RhPdCr6 (011) in Pmmn by ML-r²SCAN → specific surface energy 2.09 J m⁻²
Hf5Ge4 in Pma2 by ML-GGA-PBEsol → electron-phonon resistivity at 300 K 61 μΩ cm
Ba3Fe2Si3O7 in P-4m2, at 300 K by ML-r²SCAN → κL (isotopically pure) 2.48 W/m-K
amorphous P10Se90 by ML-r²SCAN+rVV10 (remark: a learned potential made the glass) → tensile modulus 12.2 GPa